Machine-learning estimates (not first-principles results).

ZnBe2ZrNa3Sb4P in Fdd2 by ML-r2SCAN -> direction-averaged phonon thermal conductivity of the isotopically pure crystal at room temperature from the Boltzmann transport equation with r2SCAN 1.60 W/mK
RuTiS3 in R3c, temperature: 300 K by ML-r2SCAN+rVV10 -> κ_L (isotopically pure) 11.8 W/mK
La2Te4O11 in C2/c, temperature: 300 K by ML-r2SCAN -> κ_L (isotopically pure) 1.67 W/mK
Hf7Ca2O16 in R-3 by ML-r2SCAN -> direction-averaged phonon thermal conductivity of the isotopically pure crystal at room temperature from the Boltzmann transport equation with r2SCAN 4.7 W/mK
AgCd2InSe4 in I-42m, at 300 K by ML-r2SCAN -> κ_L (isotopically pure) 1.62 W/mK
GaSc3O6 in R-3, temperature: 300 by ML-r2SCAN -> direction-averaged phonon thermal conductivity of the isotopically pure crystal at room temperature from the Boltzmann transport equation with r2SCAN 12.5 W/mK
NaCaP in P-62m by ML-r2SCAN -> direction-averaged phonon thermal conductivity of the isotopically pure crystal at room temperature from the Boltzmann transport equation with r2SCAN 3.8 W/mK
NaIn3Ag6Ge3S11 in Cmcm, temperature: 300 by ML-r2SCAN -> direction-averaged phonon thermal conductivity of the isotopically pure crystal at room temperature from the Boltzmann transport equation with r2SCAN 0.44 W/mK
Pt2NaS3 in R-3m by ML-r2SCAN+rVV10 -> direction-averaged phonon thermal conductivity of the isotopically pure crystal at room temperature from the Boltzmann transport equation with r2SCAN 5.0 W/mK
Ga3AsSe3 in R3m, temperature: 300 by ML-r2SCAN+rVV10 -> direction-averaged phonon thermal conductivity of the isotopically pure crystal at room temperature from the Boltzmann transport equation with r2SCAN 10.1 W/mK
Y2S3 in P-31c, temperature: 300 K by ML-r2SCAN -> κ_L (isotopically pure) 4.0 W/mK
Cu2Al6O5(LaO3)4 in Cm, at 300 K by ML-r2SCAN -> κ_L (isotopically pure) 1.73 W/mK